Estimates, from a fitted model

Columns: ML-estimated linear thermal expansion coefficient [10⁻⁶/K]; ML-estimated Debye temperature θ_D [kelvin]; ML-estimated compression modulus [GPa]
Zn4SeN2F6 | 17.3, 300, 58
CeAl12 | 16.2, 430, 81
CsYbSiO4 (Pna2_1) | 10.8, 330, 72
ZrHfZnC | 7.8, 370, 136
Al3.65Si0.35N0.86 | 11.6, 560, 102
TbSnF6 | 15.4, 290, 54
Dy2SiO5 | 7.2, 430, 112
NdO12RbV4 | 9.2, 330, 61
Co2Hg3F7 | 21.2, 220, 65
HoCrTeO6 | 5.8, 490, 162
Sc0.71Yb0.29BO3 | 4.6, 590, 157
Si2Rh3 | 10.8, 390, 217